# Predictions of a model fitted to DFT for possibly hypothetical materials (not first-principles results)

Q: What does ML-r2SCAN+rVV10 give for Co(0001) on NiSi2(111) (fluorite structure)?
A: The spacing is 1.82 Å.

Task: estimate the ML-r2SCAN+rVV10 result for the Bi(0001)–sinoite-structured Si2N2O(110) interface.
Answer: spacing 2.17 Å

Q: What does ML-r2SCAN+rVV10 give for the V(110)–bismite-structured Bi2O3(010) interface?
A: The spacing is 1.16 Å.

Task: estimate the ML-r2SCAN+rVV10 result for the Cd(0001)–Sr-ended orthorhombic perovskite-structured SrZrO3(101) interface.
Answer: spacing 2.86 Å

Q: What does ML-r2SCAN+rVV10 give for the Cu(111)–rhombohedral trifluoride-structured AlF3(11−20) interface?
A: The spacing is 2.51 Å.

Q: What does ML-r2SCAN+rVV10 give for Rh(111) on W2C(101) (ζ-Fe2N structure)?
A: The spacing is 1.84 Å.

Q: What does ML-r2SCAN+rVV10 give for the Ca(001)–SiC(11−20) (4H type) interface?
A: The spacing is 1.87 Å.

Task: estimate the ML-r2SCAN+rVV10 result for the Ag(111)–CrB-structured TaB(111) interface.
Answer: spacing 2.16 Å

Q: What does ML-r2SCAN+rVV10 give for the In(101)–rock salt-structured BaO(110) interface?
A: The spacing is 2.59 Å.

Q: What does ML-r2SCAN+rVV10 give for the Os(0001)–Ti-ended 312 MAX-structured Ti3AlC2(0001) interface?
A: The spacing is 2.32 Å.

Task: estimate the ML-r2SCAN+rVV10 result for the Pb(001)–orthorhombic perovskite-structured LaScO3(010) interface.
Answer: spacing 2.00 Å

Q: What does ML-r2SCAN+rVV10 give for CoAl(110) on RuB2(210) (ruthenium diboride structure)?
A: The spacing is 1.28 Å.

Task: estimate the ML-r2SCAN+rVV10 result for V(110) on Pt2Si(100) (ThH2 structure).
Answer: spacing 2.03 Å

Q: What does ML-r2SCAN+rVV10 give for the Cr(110)–matlockite-structured LaOCl(001) interface?
A: The spacing is 1.99 Å.

Q: What does ML-r2SCAN+rVV10 give for the TiAl(101)–Fe2P-structured Pd2Si(0001) interface?
A: The spacing is 2.04 Å.

Q: What does ML-r2SCAN+rVV10 give for the Cu(001)–scheelite-structured HfGeO4(112) interface?
A: The spacing is 1.50 Å.

Q: What does ML-r2SCAN+rVV10 give for W(110) on SnO2(101) (rutile structure)?
A: The spacing is 1.35 Å.

Q: What does ML-r2SCAN+rVV10 give for the Ni(111)–rutile-structured IrO2(100) interface?
A: The spacing is 1.42 Å.

Task: estimate the ML-r2SCAN+rVV10 result for the Au(111)–anti-CdI2-structured Ta2C(01−12) interface.
Answer: spacing 1.85 Å

Task: estimate the ML-r2SCAN+rVV10 result for the Sn(100)–anti-CdI2-structured Nb2C(01−12) interface.
Answer: spacing 1.86 Å

Q: What does ML-r2SCAN+rVV10 give for the Rh(001)–calcium hexaboride-structured LaB6(111) interface?
A: The spacing is 1.51 Å.

Q: What does ML-r2SCAN+rVV10 give for the Al(111)–anti-CdI2-structured Nb2C(0001) interface?
A: The spacing is 2.26 Å.

Task: estimate the ML-r2SCAN+rVV10 result for the W(110)–rock salt-structured BaO(001) interface.
Answer: spacing 2.33 Å

Q: What does ML-r2SCAN+rVV10 give for the Pd(001)–anti-CdI2-structured Ta2C(0001) interface?
A: The spacing is 2.08 Å.